Properties predicted by machine learning for possibly hypothetical materials.

[ML-r²SCAN] monoclinic Sc6Sb2CS3 in C2/m, no. 12: ρλ along the worst axis = 33.6 ×10⁻¹⁶ Ω m²
[ML-r²SCAN] monoclinic AuPt3Pd4 in C2/m, no. 12: ρλ along the worst axis = 9.7 ×10⁻¹⁶ Ω m²